A fitted model's guesses for possibly hypothetical materials (not calculations):

Crystal  Symmetry  Case  Method  Remark  Result
amorphous Si69Nb31 oxynitride with 60% N  -  -  ML-r2SCAN+rVV10  a learned potential made the glass  ΔE_form -1.75 eV atom⁻¹
Ge1 Te4 Zn2  C222₁  -  ML-r²SCAN  -  low-frequency dielectric constant 12.7
cubic beryllium selenide (110)/cubic yttrium dititanate (110)  -  -  ML-r2SCAN+rVV10 with HSE06 band edges  -  barrier height for holes going from BeSe to Y₂Ti₂O₇ 2.55 eV
ReFeNi2  Pmma  (101) surface  ML-r²SCAN  -  surface formation energy 2.74 J/m^2
Cd1 Cu2 S2 Si1 Te2  Fmm2  point defect Li_Cd  ML-HSE  further charges may be stable  (−/0) CTL above the VBM 0.05 eV
C2 Rh1 Y2  I4/mmm  -  ML-r²SCAN  -  B_0 129 GPa
Cl9 Cs3 Ge1 Sr2  P-3m1  -  ML-r2SCAN+rVV10  -  valence-band hole effective mass 3.3 m_e
(P,Ga)O_x-inserted amorphous SiO₂/HfO₂ (inserted cations: 75% P, 25% Ga)  -  -  ML-r²SCAN  a learned potential made the glass; this method failed a lab check; the HfO2 is largely crystalline  threshold voltage shift -0.298 V
NbTlMo6O18  Pmmm  -  ML-r²SCAN  -  B_0 136 GPa
As2 Cu1 La6  P-62m  -  ML-r2SCAN+rVV10  -  modulus of rigidity (G) 22.0 GPa
film of nickel (001) on calcium zirconate (001)  -  -  ML-r2SCAN+rVV10 with HSE06 band edges  -  E_c − E_F at the interface 1.85 eV
Al3 C4 Mg1  Pm-3m  -  ML-r²SCAN  -  modulus of rigidity (G) 110 GPa
Ir1 Nb1 Rh2  I4/mmm  (112) surface  an ML model of the study of adsorption in HSE06 (starting from r2SCAN's structures)  -  H adsorption energy (HSE06) -0.89 eV
amorphous Hf₀.₈₄Nb₀.₁₁Zr₀.₀₅O₀.₈₂N₀.₈₂  -  -  ML-r2SCAN+rVV10  a learned potential made the glass  E-modulus 163 GPa
cubic strontium fluoride (110)/cubic silver oxide (110)  -  -  ML-r2SCAN+rVV10 with HSE06 band edges  -  barrier height for holes going from SrF₂ to Ag₂O -4.00 eV
C₁₆H₁₆N₂O  P-1  -  ML-HSEsol  -  formation enthalpy -0.08 eV atom⁻¹
Cr9 O20 Pb2 Ru3  P2₁  -  ML-r²SCAN  -  modulus of rigidity (G) 83 GPa
antifluorite lithium oxide (111)/tetragonal CuAu (110) stack  -  -  ML-r2SCAN+rVV10  this method failed a lab check  work per unit area to separate the interface into two free surfaces 0.87 J/m^2
Pd5B2 on Ge(001)  -  -  ML-r²SCAN  -  interface energy per unit area 0.30 J/m^2
Ni1 Sn4 Te2  P-3m1  (0001) surface  ML-r²SCAN  -  surface formation energy 0.06 J/m^2
In1 Mg2  Immm  -  ML-r²SCAN  -  modulus of rigidity (G) 18.9 GPa
Ba7Ag2Au2  Imm2  (110) surface  ML-r²SCAN  -  surface formation energy 0.36 J/m^2
Mo1 S2 Se2 W1  P-6m2  point defect Cr_W, under the most favorable growth conditions for the defect  ML-r2SCAN+rVV10 with HSE06 band edges  further charges may be stable  formation energy for E_F in the middle of the band gap 0.99 eV
amorphous Si50B50 oxynitride with 60% N  -  -  ML-r²SCAN  a learned potential made the glass  static dielectric constant ε_0 5.54